Estimated by a model fitted to DFT

| compound | method | remark | ideal work of separation [J/m^2] |
|---|---|---|---|
| P6₃/mmc Mg(101̄1)/F4̄3m InAs(110) | ML-predicted r2SCAN+rVV10 | this method failed a lab check: work of separation | 1.13 |
| Ti-terminated Ti₃AlC₂(0001)–CuZn(110) interface | ML-predicted r2SCAN+rVV10 | this method has passed no lab check, and failed one on pairs that react | 3.8 |
| P4/mmm BaNb₄O₆(100)/Fd3̄m MgAl₂O₄(100) | ML-predicted r2SCAN+rVV10 | this method failed a lab check: work of separation | 2.09 |
| I4/mmm Hf₃Te₂(001)/Pm3̄m TbZn(100) | ML-predicted r2SCAN+rVV10 | - | 1.84 |
| Na₂O(110)–Zr(0001) interface | ML-predicted r2SCAN+rVV10 | this method failed a lab check: a work of adhesion's change between two substrates | 1.86 |
| Cmce KO(111)/Fd3̄m Ge(111) | ML-predicted r2SCAN+rVV10 | - | 0.49 |
| Pm-3m PrB6(111) on P-421c Pd4Se(100) | ML-predicted r2SCAN+rVV10 | - | 3.08 |
| F4̄3m NiMnSb(110)/Fm3̄m YP(100) | ML-predicted r2SCAN+rVV10 | - | 1.39 |
| P63/mmc Mg(0001) on Pnnm Zr2Se(010) | ML-predicted r2SCAN+rVV10 | - | 1.61 |
| P3̄m1 Ti₂O(011̄1)/F4̄3m ZnSe(100) | ML-predicted r2SCAN+rVV10 | this method failed a lab check: work of separation | 1.67 |
| P6₄22 TaSi₂(0001)/Pnma BaBr₂(001) | ML-predicted r2SCAN+rVV10 | this method failed a lab check: work of separation | 1.03 |
| P2₁3 CoSi(111)/I4/mmm WSi₂(001) | ML-predicted r2SCAN+rVV10 | - | 4.44 |
| LaPO₄(001)–RuAl(110) interface | ML-predicted r2SCAN+rVV10 | this method failed a lab check: a work of adhesion's change between two substrates | 0.92 |
| Fm3̄m Pd(110)/Pm3̄m Ni₃Si(110) | ML-predicted r2SCAN+rVV10 | - | 4.66 |
| I4/mmm TaNi₂(110)/I4/mmm Cs₂HgO₂(110) | ML-predicted r2SCAN+rVV10 | this method failed a lab check: work of separation | 2.58 |
| Pnma La2TiO5(001) on P-3m1 BaMg2As2(0001) | ML-predicted r2SCAN+rVV10 | - | 1.4 |
| R32 Ni3S2(21-31) on Fd-3m YRh2(111) | ML-predicted r2SCAN+rVV10 | - | 2.86 |
| Ag(001) on B2O3(01−11) (trigonal boria structure) | ML-predicted r2SCAN+rVV10 | this method failed a lab check: a work of adhesion's change between two substrates | 0.36 |
| Y-terminated YB₂(112̄1)–Bi(0001) interface | ML-predicted r2SCAN+rVV10 | this method has passed no lab check, and failed one on pairs that react | 1.29 |
| R3̄m Ba₃P₂O₈(0001)/Fm3̄m Ba₂MgWO₆(111) | ML-predicted r2SCAN+rVV10 | - | 1.55 |
| F-43m CuI(110) on I41/amd ZrSiO4(100) | ML-predicted r2SCAN+rVV10 | - | 0.56 |
| Fm-3m NiSi2(110) on Pa-3 MgSe2(110) | ML-predicted r2SCAN+rVV10 | this method failed a lab check: work of separation | 0.78 |
| P6̄m2 TaN(101̄0)/C2/m AlNbO₄(110) | ML-predicted r2SCAN+rVV10 | this method failed a lab check: work of separation | 0.76 |
| P2₁2₁2₁ KAs(001)/4H SiC(101̄0) | ML-predicted r2SCAN+rVV10 | - | 0.84 |